Surrogate-model predictions

With ML-r²SCAN+rVV10, we obtain for VN(100) deposited on V₃Sb(111) an ideal work of separation (W_sep) of 3.05 J m⁻².